Machine-learning estimates, not calculations

When the +1 state of Cl interstitial in hexagonal La2O3 is calculated with ML-r2SCAN, the migration barrier is 1.21 eV.

We ran ML-HSE06 on B on Si's site next to interstitial Cl in 4H-SiC and found that its binding energy of the 0 complex is 1.86 eV.

When N occupying one O site directly beside Si substituting for Zr in HfZrO4 in Pc (an ordered alloy) is calculated with ML-predicted HSE06, the defect-pair binding energy for N_O(+3) + Si_Zr(0) → N_O–Si_Zr(+3) is 2.14 eV.

When substitutional Ge on the Ce site adjacent to Sn substituting for Ce in fluorite CeO2 is calculated with ML-HSE06, the reaction energy gain for Ge_Ce(0) + Sn_Ce(0) → Ge_Ce–Sn_Ce(0) is 0.29 eV.

We ran ML-HSE06 on Ga on O's site next to interstitial Fe in anatase TiO2 (remark: shallow levels aren't counted) and found that its E(+7/+5) − E_VBM is 1.99 eV.

We ran ML-HSE06 on a complex of Al occupying one Ga site and substitutional La on the Ga site at nearest-neighbour separation in InGaZnO4 in P2/m (an ordered alloy) and found that its fixed-charge binding energy (q = 0) is 0.08 eV.

We ran surrogate HSE06 on the Mn-on-Ga substitution paired with Y on the Ga sublattice at nearest-neighbour distance in wurtzite GaN and found that its pair binding energy (Mn_Ga(+2) + Y_Ga(0) → Mn_Ga–Y_Ga(+2)) is 0.22 eV.

When a nearest-neighbor pair of interstitial F and C on the Hf site in monoclinic HfO2 is calculated with ML-predicted HSE06, the neutral binding energy is 1.22 eV.